Values estimated by a neural network for possibly hypothetical materials (not simulated directly)

- orthorhombic SbFe2O4 (#47), (001) facet, from the bulk band edges: ML-r2SCAN+U ionization potential 4.73 eV
- BaSrNCl (R-3m), (11-23) surface: ML-r2SCAN+rVV10 ionization potential 2.69 eV